Machine-learning estimates, not calculations

compound, case, functional, Eb for F_O^{+1} + O_i^{0} → (F_O–O_i)^{+1} (energy released on pairing) [eV]
alpha-alumina, fluorine-oxygen pair (F_O–O_i), surrogate HSE, 0.27